Surrogate-model predictions for real and hypothetical materials (not simulated directly)

Task: estimate the ML-r²SCAN with HSE06's shift result for melt-quenched amorphous AsSbTeS (atomic ratio As:Sb:Te:S = 31:14:48:7) (remark: a learned potential made the glass; this method failed a lab check).
Answer: estimated Tauc band gap 0.7 eV

Task: estimate the ML-r²SCAN with HSE06's shift result for amorphous Zr56Hf44 oxynitride with 22% N (remark: a learned potential made the glass; this method failed a lab check).
Answer: estimated Tauc band gap 3.6 eV

Task: estimate the ML-r²SCAN with HSE06's shift result for amorphous Si93Mg7 oxynitride with 39% N (remark: a learned potential made the glass; this method failed a lab check).
Answer: estimated Tauc band gap 5.3 eV

Q: What does ML-r²SCAN with HSE06's shift give for amorphous Hf93Si7 oxynitride with 16% N (remark: a learned potential made the glass; this method failed a lab check)?
A: The estimated Tauc band gap is 4.2 eV.

Task: estimate the ML-r²SCAN with HSE06's shift result for melt-quenched amorphous W14.9Zr8.3Nb4.4O72.4 (remark: a learned potential made the glass; this method failed a lab check).
Answer: estimated Tauc band gap 4.1 eV

Task: estimate the ML-r²SCAN with HSE06's shift result for melt-quenched amorphous Al–Mg–B–O–N (17.4 at.% Al, 16.5 at.% Mg, 13.2 at.% B, 33.9 at.% O and 19 at.% N) (remark: a learned potential made the glass; this method failed a lab check).
Answer: estimated Tauc band gap 4.6 eV

Q: What does ML-r²SCAN with HSE06's shift give for melt-quenched amorphous Y21.3Sc15Hf3.1O60.6 (remark: a learned potential made the glass; this method failed a lab check)?
A: The estimated Tauc band gap is 5.4 eV.

Task: estimate the ML-r²SCAN with HSE06's shift result for amorphous Sb34Te24S42 (remark: a learned potential made the glass; this method failed a lab check).
Answer: estimated Tauc band gap 1.1 eV